These calculated values have been blurred a little, so none is exact

β-Si3N4 in P63/m, O on N's site next to O on N's site by approximate DFT-HSE06 (remark: some electrons of O_N–O_N(-3) may be the host's own; the host may rearrange around O_N(-1)) -> binding energy of the complex for O_N′ + O_N′ + e⁻ -> (O_N-O_N)′′′ (energy released on pairing) 1.28 eV
alpha-Al2O3 in R-3c, N on O's site next to N on O's site by approximate DFT-HSE06 -> binding energy of the complex for N_O′ + N_O^× -> (N_O-N_O)′ (energy released on pairing) 0.2 eV
m-HfO2, (C_O + F_O) complex by approximate DFT-HSE06 -> transition level (4+/2+) above E_v 2.53 eV
GaSb in F-43m, Ta migration by the interstitial mechanism, zinc-blende, charge +1, unpaired electrons: 2 by approximate DFT-r2SCAN (remark: The search reached its limit of time before it had tried every likely hop, so a lower path is likelier than usual) -> ΔE_m for 3D migration 1.36 eV
diamond cubic Si, (Au_Si + S_Si) complex by approximate DFT-HSE06 -> binding energy of the complex for E_F at the CBM (energy released on pairing) 1.76 eV
monoclinic Ga2O3, (In_Ga + O_i) complex by approximate DFT-HSE06 -> binding energy of the complex for neutral defects (energy released on pairing) -0.77 eV
bixbyite In2O3 in Ia-3, (F_O + N_O) complex by approximate DFT-HSE06 -> donor level (+/0) above E_v 1.23 eV
α-quartz SiO2, (Ge_Si + Hf_Si) complex by approximate DFT-HSE06 -> acceptor level (0/-) above E_v 7.44 eV
HfSiO4 in I4_1/amd, interstitial Zn (Zn_i) diffusion, zircon-type, charge state 0 by approximate DFT-r2SCAN -> energy barrier for migration along [0 0 1] 0.64 eV
wurtzite AlN, (B_Al + Be_Al) complex by approximate DFT-HSE06 (remark: the host may rearrange around B_Al–Be_Al(+1)) -> donor level (+/0) above E_v 0.44 eV
ordered Hf0.5Zr0.5O2 in Pc, (Ga_Hf + Y_Hf) complex, an ordered alloy by approximate DFT-HSE06 -> binding energy of the complex for Ga_Hf′ + Y_Hf′ -> (Ga_Hf-Y_Hf)′′ (energy released on pairing) 0.26 eV
SnO2 in P42/mnm, N migration by the vacancy mechanism, rutile, on O's site, paired with a vacancy of O, charge +1 by approximate DFT-HSE06 -> energy barrier for migration along [0 0 1] 2.17 eV
sinoite (Si2N2O), (F_O + V_N) complex by approximate DFT-HSE06 (remark: F_O–v_N(0) can rearrange into a lower defect; F_O–v_N can rearrange into a lower defect) -> transition level (2+/0) above E_v 2.06 eV
wurtzite GaN, (Li_Ga + Mn_Ga) complex by approximate DFT-HSE06 -> binding energy of the complex for E_F at the CBM (energy released on pairing) -1 eV
monoclinic ZrO2 in P21/c, Ca on Zr's site next to Sc on Zr's site by approximate DFT-HSE06 (remark: the host may rearrange around Ca_Zr–Sc_Zr(-1)) -> transition level (-/3-) above E_v 1.75 eV
diamond-cubic Ge in Fd-3m, Al on Ge's site next to a vacancy of Ge by approximate DFT-HSE06 (remark: Al_Ge–v_Ge(-2) may not be converged) -> triple acceptor level (2-/3-) above E_v 0.34 eV
ZnTe in F-43m, Sn migration by the interstitial mechanism, zinc-blende, charge +2 by approximate DFT-HSE06 -> ΔE_m for 3D migration 1.43 eV
4H-SiC, (Si_C + V_C) complex by approximate DFT-HSE06 (remark: Si_C–v_C can rearrange into a lower defect) -> acceptor level (0/-) above E_v 2.29 eV
α-quartz GeO2 in P3121, P on Ge's site next to interstitial H by approximate DFT-HSE06 (remark: the host may rearrange around P_Ge–H_i(0)) -> binding energy of the complex for neutral defects (energy released on pairing) 2.07 eV
InGaZnO4 in P2/m, N on O's site next to a vacancy of O, an ordered alloy by approximate DFT-HSE06 -> binding energy of the complex for N_O′ + V_O^•• -> (N_O-V_O)^• (energy released on pairing) 1.18 eV
ZB InP, (Be_In + Be_In) complex by approximate DFT-HSE06 -> binding energy of the complex for Be_In′ + Be_In′ -> (Be_In-Be_In)′′ (energy released on pairing) -0.53 eV
cubic GaP, (O_P + Zn_Ga) complex by approximate DFT-HSE06 -> binding energy of the complex for O_P^• + Zn_Ga′ -> (O_P-Zn_Ga)^× (energy released on pairing) 0.77 eV
Pt in Fm-3m, interstitial O (O_i) diffusion, fcc by approximate DFT-r2SCAN -> ΔE_m for 3D migration 1.18 eV
TaC in Fm-3m, vacancy-mediated Ag diffusion on the Ta sublattice, rock-salt by approximate DFT-r2SCAN (remark: The lowest form has the vacancy as far from the guest as the definition allows, so they may repel, and be kept together only by the definition) -> ΔE_m for 3D migration 4.76 eV
rhombohedral AlLaO3, (F_O + Mg_Al) complex by approximate DFT-HSE06 -> double donor level (2+/+) above E_v 0.03 eV
C in Fd-3m, As on C's site next to O on C's site by approximate DFT-HSE06 -> binding energy of the complex for As_C^• + O_C^• -> (As_C-O_C)^•• (energy released on pairing) -0.5 eV
A-type La2O3, (Al_La + O_i) complex by approximate DFT-HSE06 (remark: the host may rearrange around Al_La–O_i(+2); the host may rearrange around O_i(+2)) -> binding energy of the complex for Fermi level at the host's own trapped hole's level (energy released on pairing) 0 eV
sphalerite ZnSe, V_Zn by approximate DFT-HSE06 -> double acceptor level (-/2-) below E_c 1.32 eV
MgO in Fm-3m, Li on Mg's site next to Na on Mg's site by approximate DFT-HSE06 -> binding energy of the complex for Li_Mg′ + Na_Mg′ -> (Li_Mg-Na_Mg)′′ (energy released on pairing) -0.65 eV
MoS2 in P6_3/mmc, interstitial N (N_i) diffusion, bulk 2H, charge state -1 by approximate DFT-HSE06 -> migration barrier in the (0 0 1) plane 2.39 eV
Ti in P6_3/mmc, vacancy-mediated Al diffusion on the Ti sublattice, hcp by approximate DFT-r2SCAN -> migration barrier in the (0 0 1) plane 1.36 eV
Nb in Im-3m, interstitial He (He_i) diffusion, bcc by approximate DFT-r2SCAN -> ΔE_m for 3D migration 0.08 eV